Predictions of a model fitted to DFT (not first-principles results)

Calculations on the junction between GaAs0.3125Sb0.6875 and GaAs0.1875Sb0.8125, (001) orientation, at the in-plane lattice constant of InP with ML-HSE06+SOC (remark: this method failed a lab check) yield a hole barrier from the first layer into the second of -0.1 eV.
With ML-HSE06+SOC, we obtain for GaAs0.75P0.25/GaAs on AlAs(001) (remark: this method failed a lab check) a hole barrier from the first layer into the second of -0.1 eV.
Calculations on the junction between GaSb and GaAs0.875Sb0.125, (001) orientation, at the in-plane lattice constant of GaAs with ML-HSE06+SOC (remark: this method failed a lab check) yield a hole barrier from the first layer into the second of 0.9 eV.
With ML-HSE06+SOC, we obtain for GaAs0.625Sb0.375/GaAs on GaSb(001) (remark: this method failed a lab check) a hole barrier from the first layer into the second of 0.1 eV.
With ML-HSE06+SOC, we obtain for the junction between In0.3125Ga0.6875As0.125Sb0.875 and In0.125Al0.875Sb, (001) orientation, at the in-plane lattice constant of In0.125Al0.875Sb (remark: this method failed a lab check) a hole barrier from the first layer into the second of 0.4 eV.
With ML-HSE06+SOC, we obtain for the junction between ZnS and InAs0.625P0.375, (110) orientation, at the in-plane lattice constant of GaSb (remark: this method failed a lab check) a hole barrier from the first layer into the second of -0.7 eV.
With ML-HSE06+SOC, we obtain for the junction between GaAs0.3125Sb0.6875 and In0.5625Ga0.4375As, (001) orientation, at the in-plane lattice constant of GaSb (remark: this method failed a lab check) a hole barrier from the first layer into the second of 0.4 eV.
With ML-HSE06+SOC, we obtain for the junction between Al0.875Ga0.125As0.25Sb0.75 and GaAs0.4375Sb0.5625, (001) orientation, at the in-plane lattice constant of InP (remark: this method failed a lab check) a hole barrier from the first layer into the second of -0.2 eV.
With ML-HSE06+SOC, we obtain for the junction between AlSb and Al0.6875Ga0.3125Sb, (001) orientation, at the in-plane lattice constant of In0.25Al0.75Sb (remark: this method failed a lab check) a hole barrier from the first layer into the second of -0.2 eV.
With ML-HSE06+SOC, we obtain for the junction between In0.4375Al0.5625As0.9375P0.0625 and InAs0.0625P0.9375, (001) orientation, at the in-plane lattice constant of InP (remark: this method failed a lab check) a hole barrier from the first layer into the second of 0.1 eV.
Calculations on In0.8125Ga0.1875As/CdS on In0.375Al0.625As(001) with ML-HSE06+SOC (remark: this method failed a lab check) yield a hole barrier from the first layer into the second of 1.5 eV.
With ML-HSE06+SOC, we obtain for In0.5625Ga0.4375As/GaAs on GaAs(001) (remark: this method failed a lab check) a hole barrier from the first layer into the second of 0.2 eV.
With ML-HSE06+SOC, we obtain for the junction between Ge and ZnSe0.75Te0.25, (001) orientation, at the in-plane lattice constant of Si0.75Ge0.25 (remark: this method failed a lab check) a hole barrier from the first layer into the second of 1.1 eV.
With ML-HSE06+SOC, we obtain for the junction between In0.1875Ga0.8125As0.1875Sb0.8125 and Zn0.5625Mg0.4375Se, (110) orientation, at the in-plane lattice constant of InAs (remark: this method failed a lab check) a hole barrier from the first layer into the second of 1.7 eV.
With ML-HSE06+SOC, we obtain for Si0.46875Ge0.53125/Si on Ge(001) (remark: this method failed a lab check) a hole barrier from the first layer into the second of 0.2 eV.
With ML-HSE06+SOC, we obtain for the junction between Al0.875Ga0.125Sb and Al0.4375Ga0.5625As, (001) orientation, at the in-plane lattice constant of InP (remark: this method failed a lab check) a hole barrier from the first layer into the second of 0.6 eV.
Calculations on the junction between In0.75Ga0.25As and AlAs0.375Sb0.625, (001) orientation, at the in-plane lattice constant of InP with ML-HSE06+SOC (remark: this method failed a lab check) yield a hole barrier from the first layer into the second of -0.1 eV.
Calculations on In0.5Al0.25Ga0.25As/Zn0.1875Cd0.3125Mg0.5Se on In0.75Ga0.25As(001) with ML-HSE06+SOC (remark: this method failed a lab check) yield a hole barrier from the first layer into the second of 1.2 eV.
With ML-HSE06+SOC, we obtain for the junction between In0.25Al0.25Ga0.5As and CdSe, (001) orientation, at the in-plane lattice constant of In0.25Al0.75Sb (remark: this method failed a lab check) a hole barrier from the first layer into the second of 0.9 eV.
Calculations on the junction between InAs and MgSe0.6875Te0.3125, (001) orientation, at the in-plane lattice constant of ZnTe with ML-HSE06+SOC (remark: this method failed a lab check) yield a hole barrier from the first layer into the second of 1.1 eV.
Calculations on the junction between In0.0625Ga0.9375As0.625Sb0.375 and Al0.1875Ga0.8125As, (110) orientation, at the in-plane lattice constant of Ge with ML-HSE06+SOC (remark: this method failed a lab check) yield a hole barrier from the first layer into the second of 0.7 eV.
Calculations on MgSe/Cd0.375Mg0.625Se on GaAs(001) with ML-HSE06+SOC (remark: this method failed a lab check) yield a hole barrier from the first layer into the second of -0.4 eV.
Calculations on the junction between In0.375Ga0.625As0.9375Sb0.0625 and In0.8125Ga0.1875As, (110) orientation, at the in-plane lattice constant of GaAs with ML-HSE06+SOC (remark: this method failed a lab check) yield a hole barrier from the first layer into the second of 0.0 eV.
Calculations on the junction between In0.5625Al0.25Ga0.1875As and AlAs0.5625Sb0.4375, (001) orientation, at the in-plane lattice constant of InP with ML-HSE06+SOC (remark: this method failed a lab check) yield a hole barrier from the first layer into the second of -0.1 eV.